Estimates, from a fitted model

Columns: ML-estimated thermal expansion coefficient α [10⁻⁶/K]; ML-estimated heat conductivity [W/(m K)]; ML-estimated Debye temperature [K]; ML-estimated formation enthalpy per atom [eV atom⁻¹]
TaZrCdC: 7.5 29.0 359 -0.58
Si3Sb4O12: 8.9 3.57 401 -2.26
Hf2Zr9Si5C6: 7.8 24.4 517 -0.96
Al5Gd3O6: 10.4 9.4 432 -2.64
TaH2: 9.7 38.7 394 -0.16
KTm6Hf6FeO23: 7.0 2.02 430 -3.65
Mn2P0.9Bi0.1: 18.3 4.54 406 -0.44
TbSbO4 (space group C2/c): 7.5 4.45 427 -2.69
Mn0.37Cu0.63O: 10.2 4.91 364 -1.24
Na4La12Ta3Pd2C19: 9.9 3.56 310 -0.42
Cd2Sb0.9Bi0.1: 22.1 5.5 138 -0.04
CsSm(MoO4)2: 13.3 2.05 259 -2.53
NdHO2: 12.2 3.06 362 -2.81
DyRh3B2: 8.3 23.6 485 -0.73
Mo0.99W0.01: 5.1 157 454 -0.03
CeTe13 (space group Fm-3c): 17.0 2.39 151 -0.24